Estimates, from a fitted model

Keep in mind that the ML-estimated static dielectric constant of SrPd2PbO6 is 17.
Li2PdH10O8 / ML-estimated static permittivity / 8.0